# Estimates from a network trained on simulations for materials that may not exist (not first-principles results)

We ran ML-r2SCAN with HSE06 band edges on Ge on the P site in Cd2SnSiP4 (space group I-4, #82) (under the most favorable growth conditions for the defect) (remark: further charges may be stable) and found that its formation energy with the Fermi level at midgap is 1.01 eV.
When AlInCu2Ag4S8 (space group I-4) is calculated with ML-r2SCAN, the predicted band gap is 0.00 eV.
We ran ML-HSE06 on Ba3Hf2Ti7Si6O33 (space group P312) and found that its ion-clamped dielectric constant is 3.57.
When the (001) TlInI4 surface (space group P21/c, #14) (from the bulk band edges) is calculated with ML-r2SCAN+rVV10, the ionization energy is 6.49 eV.
We ran ML-r2SCAN on Ca2Y2O5 (space group P21/m, #11) (remark: without LO-TO splitting) and found that its maximum zone-center phonon frequency (no LO-TO splitting) is 605 cm^-1.
We ran an ML model of the study of adsorption in HSE06+D4 (starting from r2SCAN's structures) on the (111) Pd6GaSb surface (space group P4/mmm, #123) and found that its O* adsorption energy ΔE_ads (hybrid DFT, HSE06+D4) is 1.19 eV.
When In0.5625Al0.25Ga0.1875As/CdS on AlAs(001) is calculated with ML-HSE06 + spin-orbit coupling (remark: this method failed a lab check), the valence band offset of the first layer with respect to the second layer is 1.39 eV.
When the (011) surface of LiY2ZrON3 (space group P2) is calculated with ML-r2SCAN+rVV10, the E_surf is 1.54 J/m^2.
When Ca2CdO3 (space group Fddd, #70) is calculated with ML-r2SCAN, the r2SCAN-calculated ε_inf is 3.97.
When In0.4375Ga0.5625As/In0.75Al0.25As0.25P0.75 on AlAs0.8125P0.1875(001) is calculated with ML-HSE06 + spin-orbit coupling (remark: this method failed a lab check), the conduction band offset of the second layer with respect to the first layer is 0.42 eV.
When NaAl7Zr2N10 (space group R3m, #160) is calculated with ML-LDA, the predicted band gap is 1.07 eV.
When the (151) surface of NbFeB (space group Cmcm) is calculated with ML-r2SCAN, the work function is 3.99 eV.
We ran an ML model of the study of adsorption in HSE06 (starting from r2SCAN's structures) on the (110) Li3Ti3Si2 surface (space group Cmcm, #63) and found that its E_ads(H) from HSE06 is -0.91 eV.
We ran an ML model of a learned potential on amorphous Ge36Sb4Se60 and found that its ρ is 4.44 g cm⁻³.
We ran ML-r2SCAN+D3 on a-Ge0.48Te0.41Se0.11 (remark: a learned potential made the glass) and found that its predicted E_gap (excl. tail states) is 1.04 eV.
We ran ML-r2SCAN+rVV10 on amorphous Ta66Sb20Ga14 oxide (remark: a learned potential made the glass) and found that its ρ is 6.87 g cm⁻³.
We ran ML-r2SCAN+rVV10 on Sr2CaGaO (space group P4/mmm, #123) and found that its modulus of rigidity (G) is 33.3 GPa.
When a-Si0.75La0.13Ba0.07K0.05O1.79 is calculated with ML-r2SCAN+rVV10 (remark: a learned potential made the glass), the E_form is -3.11 eV atom⁻¹.
We ran ML-r2SCAN on the (114) CaCu2O4 surface (space group I41/a, #88) and found that its E_surf is 1.43 J/m^2.
We ran ML-r2SCAN on YGa3(BO3)4 (yttrium gallium borate) (space group R32, #155) (remark: without LO-TO splitting) and found that its maximum zone-center phonon frequency (no LO-TO splitting) is 1325 cm^-1.
When CaLa2Te4 (space group P2/m, #10) is calculated with ML-r2SCAN+rVV10, the effective hole mass is 0.78 mₑ.
We ran ML-HSE06 on Rb6TiV17O44 (space group P21212, #18) and found that its ion-clamped dielectric constant is 3.42.
When CaTaIn3 (space group Pm-3m, #221) is calculated with ML-r2SCAN+rVV10, the modulus of rigidity (G) is 36.4 GPa.
When Al on the Ge site in double perovskite La2MgGeO6 (under the most favorable growth conditions for the defect) is calculated with ML-r2SCAN with HSE06 band edges (remark: further charges may be stable), the formation energy with the Fermi level at midgap is -0.98 eV.